Estimates for ideal, clean interfaces

formula, theory, remark, work of separation W_sep [J/m²]
cubic YH₂(111)/rhombohedral AlF₃(0001) interface, estimated r2SCAN+rVV10, this method failed a lab check: work of separation, 0.67
P63/mmc Nb2AlC(0001) on P4/mbm YB4(100), estimated r2SCAN+rVV10, -, 3.21
β′-TaRu(110)/orthorhombic IrGe(011) interface, estimated r2SCAN+rVV10, -, 4.25
La(111)/Ca-terminated orthorhombic perovskite-structured CaZrO₃(010) stack, estimated r2SCAN+rVV10, this method failed a lab check: a work of adhesion's change between two substrates, 1.29